Machine-learning estimates, not calculations

## P4/nmm TaMoN(001)/P-6m2 TaN(10-11) stack
ML-r2SCAN+rVV10 results
work per unit area to separate the interface into two free surfaces: 2.8 J m⁻²

## P21/m Nb2Se3(10-1)/P21/m HfS3(001) stack
ML-r2SCAN+rVV10 results
remark: this method failed a lab check: work of separation
work per unit area to separate the interface into two free surfaces: 0.3 J m⁻²

## P4/mbm Mo3B2(100) on Pm-3m SrTl(110)
ML-r2SCAN+rVV10 results
work per unit area to separate the interface into two free surfaces: 2.3 J m⁻²

## Cmce BaSiN2(010)/Fm-3m K2Se(110) stack
ML-r2SCAN+rVV10 results
work per unit area to separate the interface into two free surfaces: 0.4 J m⁻²

## Fd-3m YPt2(110) on R-3m RbLaSe2(11-20)
ML-r2SCAN+rVV10 results
remark: this method failed a lab check: work of separation
work per unit area to separate the interface into two free surfaces: 1.1 J m⁻²

## P-43m Cu3NbSe4(100)/I41/amd TiO2(112) stack
ML-r2SCAN+rVV10 results
work per unit area to separate the interface into two free surfaces: 0.5 J m⁻²

## I-4 Zr3Te(100) on Fm-3m VN(100)
ML-r2SCAN+rVV10 results
work per unit area to separate the interface into two free surfaces: 2.4 J m⁻²

## P-6m2 NbN(10-10)/Ia-3 Pr2O3(100) stack
ML-r2SCAN+rVV10 results
remark: this method failed a lab check: work of separation
work per unit area to separate the interface into two free surfaces: 1.3 J m⁻²

## P63/mmc Ti3AlC2(0001)/Im-3m Nb(110) stack
ML-r2SCAN+rVV10 results
work per unit area to separate the interface into two free surfaces: 4.3 J m⁻²

## R-3m ScAlCO(01-12)/Pca21 ZrO2(100) stack
ML-r2SCAN+rVV10 results
work per unit area to separate the interface into two free surfaces: 1.3 J m⁻²

## P-6m2 MoC(10-10)/Pnma BaCu2S2(001) stack
ML-r2SCAN+rVV10 results
remark: this method failed a lab check: work of separation
work per unit area to separate the interface into two free surfaces: 2 J m⁻²

## P63/mmc Mg(10-11)/Cmcm HfTe5(010) stack
ML-r2SCAN+rVV10 results
work per unit area to separate the interface into two free surfaces: 0.8 J m⁻²

## Pm-3n Nb3Ge(111)/R-3m Pt2Te3(0001) stack
ML-r2SCAN+rVV10 results
work per unit area to separate the interface into two free surfaces: 2.3 J m⁻²

## P-3m1 Sc2C(0001)/Pnma CaZrO3(010) stack
ML-r2SCAN+rVV10 results
remark: this method failed a lab check: work of separation
work per unit area to separate the interface into two free surfaces: 1.8 J m⁻²

## I41/amd Mo2N(001)/R-3m Sb2Te3(0001) stack
ML-r2SCAN+rVV10 results
remark: this method failed a lab check: work of separation
work per unit area to separate the interface into two free surfaces: 1.6 J m⁻²

## Fm-3m PbS(111)/R-3c Fe2O3(0001) stack
ML-r2SCAN+rVV10 results
work per unit area to separate the interface into two free surfaces: 1 J m⁻²